Rough figures, taken from calculations and perturbed at random.

This section concerns Au with Cr in solid solution (800 K), whose grain boundary segregation energy for the lowest-energy site in approximate r2SCAN meta-GGA is about 0.0 eV.
With exchange and correlation described by approximate r2SCAN with HSE06 band edges, the Schottky barrier height for holes for a ScRh/6H-SiC(000-1) Schottky junction (remark: this method failed its lab check) is about 1.02 eV.
The predicted highest saddle-point energy for solute jumps for diffusion of Ru-site Co via Ru vacancies in ruthenium, using approximate r2SCAN meta-GGA, is 0.52 eV.
With exchange and correlation described by approximate HSE06 hybrid DFT, the charge-state transition level (0/1−) under the CBM for a complex of Ca replacing La and Sr replacing La in rhombohedral lanthanum aluminate is about 4.8 eV.
This section concerns F in Rh at 550 K, whose grain boundary segregation energy for the lowest-energy site in approximate r2SCAN meta-GGA is about -1.7 eV.
With approximate HSE06 hybrid DFT, the metastable charge-state transition level (6+/5+) under the CBM for a complex of N replacing O and an O monovacancy in HZO (Pc, ordered alloy) (remark: N_O–v_O(+5) may not be converged; a level of N_O–v_O may be missing) is about 5.03 eV.
At the approximate r2SCAN meta-GGA level, the energy change on moving the impurity from the main interface site to a substitutional site in the first silicon atomic layer for the Si0.75Ge0.25/Si(001) heterojunction with Ga on an interfacial Ge or Si site (areal density 1.69 × 10¹⁴ cm⁻²) (remark: the alloy is an ordered stand-in) is 0.1 eV.
Applied to tetragonal Ta2Ni(110) deposited on B32 LiGa(111), approximate r2SCAN+rVV10 gives the work of separation (WoS) as about 3.40 J/m^2.
Entry for a complex of a Sn monovacancy and a H interstitial defect in rutile tin dioxide (remark: the host may rearrange around v_Sn–H_i(0); v_Sn–H_i can rearrange into a lower defect; v_Sn(0) can rearrange into a lower defect; the host may rearrange around v_Sn(0); v_Sn can rearrange into a lower defect): approximate HSE06 hybrid DFT pair binding energy (neutral defects, positive means attraction) = 3.28 eV.
